La₃HfAu₄ [I4/mcm, tetragonal] / ML-r²SCAN / intraband plasma frequency: 2.80 eV